{"formula": "Ti3In2Ca3", "sg": "#63", "xc": "ML-DFT-r2SCAN", "ε″ (interband, 0.75 eV)": 34}
{"formula": "Ga2Mn2Ca", "sg": "#139", "xc": "ML-DFT-r2SCAN", "ε″ (interband, 0.75 eV)": 23}
{"formula": "Hf3Ru3SiAg2", "sg": "#189", "xc": "ML-DFT-r2SCAN", "ε″ (interband, 0.75 eV)": 26}
{"formula": "Zn3Cr20Mo2Pd25", "sg": "P4/mmm", "xc": "ML-DFT-r2SCAN", "ε″ (interband, 0.75 eV)": 60}
{"formula": "GaCa3O", "sg": "#221", "xc": "ML-DFT-r2SCAN", "ε″ (interband, 0.75 eV)": 3.5}
{"formula": "In4ZrDyCa3", "sg": "#139", "xc": "ML-DFT-r2SCAN", "ε″ (interband, 0.75 eV)": 37}
{"formula": "NiTa2Ti2", "sg": "#139", "xc": "ML-DFT-r2SCAN", "ε″ (interband, 0.75 eV)": 66}
{"formula": "Ca3Sc3YS8", "sg": "R-3m", "xc": "ML-r²SCAN+rVV10", "ε″ (interband, 0.75 eV)": 1.0}
{"formula": "Ti4CoNiBi3", "sg": "I4/mcm", "xc": "ML-DFT-r2SCAN", "ε″ (interband, 0.75 eV)": 36}
{"formula": "V3Pd4Ge4", "sg": "Immm", "xc": "ML-DFT-r2SCAN", "ε″ (interband, 0.75 eV)": 34}
{"formula": "CoPt5", "sg": "#65", "xc": "ML-DFT-r2SCAN", "ε″ (interband, 0.75 eV)": 84}
{"formula": "Ta2AgIn3", "sg": "P63/mmc", "xc": "ML-DFT-r2SCAN", "ε″ (interband, 0.75 eV)": 36}
{"formula": "GaPd2Ca8", "sg": "#8", "xc": "ML-DFT-r2SCAN", "ε″ (interband, 0.75 eV)": 49}
{"formula": "RhPtCu2Nb4Ti5", "sg": "#156", "xc": "ML-DFT-r2SCAN", "ε″ (interband, 0.75 eV)": 73}
{"formula": "GaTaAg2", "sg": "#63", "xc": "ML-DFT-r2SCAN", "ε″ (interband, 0.75 eV)": 39}
{"formula": "Zr8O3C", "sg": "#12", "xc": "ML-DFT-r2SCAN", "ε″ (interband, 0.75 eV)": 31}